| crystal | space group | system | functional | remark | result |
|---|---|---|---|---|---|
| glassy S-Se-As-Sb (26 at.% Se, 21 at.% As and 17 at.% Sb, balance S) | - | - | ML-r²SCAN+D3 | a learned potential made the glass | E_form -0.09 eV/atom |
| (101̄1) Rb₃AuS₂ surface | R3̄c | from the bulk band edges | ML-DFT-HSE06 | - | ionization energy 3.58 eV |
| glassy BAlON (35.3 at.% B, 8.3 at.% Al, 38.3 at.% O and 18 at.% N) | - | - | ML-r²SCAN with HSE06's shift | a learned potential made the glass; this method failed a lab check | estimated Tauc bandgap E_g 5.41 eV |
| CrCo₅As | P4/mmm | vacancy-mediated As self-diffusion, path: the easiest | ML-r²SCAN+rVV10 on a learned potential's paths | - | E_m 1.72 eV |
| Pb(111) on KCl(110) (rock salt structure) | - | - | ML-r²SCAN+rVV10 | this method failed a lab check | work of separation 0.24 J m-2 |
| ordered ZnTe₀.₂Se₀.₈ | P3m1 | missing Te atom, in the growth that favours it most | ML-r²SCAN with HSE06 band edges | further charges may be stable | formation energy ΔE_f with the Fermi level at the center of the bandgap 1.07 eV |
| glassy N-W-Al-Ir (31 at.% W, 15 at.% Al and 15 at.% Ir, balance N) | - | - | ML-DFT-r2SCAN | a learned potential made the glass | E_form -0.30 eV/atom |
| Sc2V3O10 | Pmn21 | - | ML-HSE06, on the structure from r²SCAN+U | - | high-frequency dielectric constant 5.28 |
| Cs3Be14V3Zn2S21 | Cmcm | - | ML-r²SCAN+rVV10 | - | α_V/3 at 300 K 10.3 ×10⁻⁶ K⁻¹ |
| Mg₆Si₂SnGe₄Pt₄ | P2 | - | ML-DFT-r2SCAN | - | estimated E_gap 0.00 eV |
| Ti(0001) bonded to ZrC(001) | - | - | ML-r²SCAN+rVV10 | this method failed a lab check | work of separation 3.49 J m-2 |
| amorphous Ti56La23Hf21 oxide | - | - | ML-r²SCAN+rVV10 | a learned potential made the glass | gravimetric density 5.77 g/cm^3 |